Estimated by a model fitted to DFT

ML-estimated HSE06 gives the lithium-bromine pair (Li_Ga–Br_N) in wurtzite gallium nitride (P6_3mc, hexagonal) a binding energy for Br_N^{2+} + Li_Ga^{2-} ⇌ (Br_N–Li_Ga)^{0} (positive if bound) of 2.96 eV.

ML-estimated HSE06 predicts that the chlorine-aluminum pair (Cl_C–Al_Si) in 4H-silicon carbide has a binding energy for Al_Si^{1-} + Cl_C^{0} ⇌ (Al_Si–Cl_C)^{1-} (positive if bound) of 0.91 eV.

estimated HSE06 predicts that S on O's site next to interstitial H in monoclinic ZrO2 (P21/c) (remark: shallow levels aren't counted) has a (7+/5+) transition level above the valence band of 0.82 eV.

ML-estimated HSE06 predicts that the lanthanum-indium pair (La_Hf–In_Hf) in m-hafnium oxide (remark: shallow levels aren't counted) has a (0/2−) transition level below the conduction band of 4.38 eV.

ML-HSE06 predicts that F on O's site next to Mo on Al's site in alpha-Al2O3 (R-3c) has a binding energy for F_O^{1+} + Mo_Al^{1-} ⇌ (F_O–Mo_Al)^{0} (positive if bound) of 0.96 eV.

ML-HSE06 predicts that the carbon-sulfur pair (C_i–S_N) in wurtzite aluminum nitride has a binding energy for S_N^{1+} + C_i^{2+} ⇌ (S_N–C_i)^{3+} (positive if bound) of -1.09 eV.